Machine-learning estimates for known or invented materials (not calculations):

compound; symmetry; system; method; remark; result
Fe2TiSi; Pmmn; -; ML-r²SCAN; -; plasma frequency 2.2 eV
rhombohedral RbLaO2(0001)/tetragonal ScPO4(100) heterostructure; -; -; ML-r2SCAN+rVV10 with HSE06 band edges; -; valence offset (film less substrate) 5.2 eV
Ni8Pd16As23Zn; P1, No. 1; (100)-oriented surface; ML-RPBE; -; adsorption energy of CO by RPBE -0.5 eV
trigonal MgBr2(0001)/α-B6O(01-12) heterostructure; -; -; ML-r2SCAN+rVV10 with HSE06 band edges; -; valence offset (film less substrate) -1.9 eV
Co(0001) on CdF2(111); -; -; ML-r2SCAN+rVV10; this method failed a lab check; work of separation 0.9 J/m²
amorphous Al64Si20Ti16 oxynitride with 50% N; -; -; ML-r2SCAN+rVV10; a learned potential made the glass; formation energy -2.2 eV/atom
cubic CuI(110)/cubic TiW(110) [bcc (110)], coincidence cell 2; -; -; ML-r2SCAN+rVV10; this method failed a lab check; work of separation 2.1 J/m²
La2Al4Ga2Sb3Pt4; P-4m2, No. 115; -; ML-r²SCAN; -; predicted band gap 0.0 eV
C8H8O2Se; P-1; -; ML-r2SCAN+rVV10; -; predicted band gap 2.9 eV
HgLiCsSe2; I-4m2, No. 119; at 300 kelvin; ML-r2SCAN+rVV10; -; isotopically pure lattice thermal conductivity 0.7 W/(m K)
NbGaSrBaO6; F-43m, No. 216; -; ML-r2SCAN, quasi-harmonic to first order; -; mean linear thermal expansion at 300 K by r2SCAN 10 10⁻⁶/K
Au3Ag2; R-3m, No. 166; (0001)-oriented surface; an ML model of the study of adsorption in HSE06+D4 (starting from r2SCAN's structures); -; adsorption energy of F by HSE06+D4 0.8 eV
V11HgB24; R-3m; -; ML-r²SCAN; -; predicted band gap 0.0 eV
film of fcc Au(111) on rhombohedral Ba3As2O8(01-12); -; -; ML-r2SCAN+rVV10 with HSE06 band edges; this method failed a lab check; electron barrier 3.1 eV
Pd3Sn/CdS(10-10); -; -; ML-r²SCAN; -; interface energy 0.9 J/m²
MoS2 monolayer–a-Y0.7P0.3O1.8 interface; -; -; ML-r2SCAN with hybrid band edges; "a learned potential made the glass; this method failed a lab check"; electron barrier 3.5 eV